Surrogate-model predictions

1. TiSe(10-10)/LaCuO3(01-12): ML-r²SCAN+rVV10 work of separation 3.77 J m⁻²
2. SrMg(110)/cubic LaAlO3(110): ML-r²SCAN+rVV10 (remark: this method failed a lab check: work of separation) work of separation 1.16 J m⁻²